Properties predicted by machine learning (not calculations)

Within ML-r²SCAN, Hf₂Si₂PdAu₇ (No. 5) is found to have a longitudinal sound speed of 3.69 km/s.